Machine-learning estimates for known or invented materials (not first-principles results):

crystal & method & remark & threshold voltage shift [V] \\
\hline
amorphous SiO₂–HfO₂ dielectric stack incorporating a layer of Dy–Ra–O with cation fractions of 50% Dy and 50% Ra & ML-DFT-r2SCAN & a learned potential made the glass; this method failed a lab check; the HfO2 is largely crystalline & -0.77 \\
amorphous SiO2/HfO2 with an oxide layer of 75% Pb and 25% Cs & ML-DFT-r2SCAN & a learned potential made the glass; this method failed a lab check; the HfO2 is largely crystalline & -1.33 \\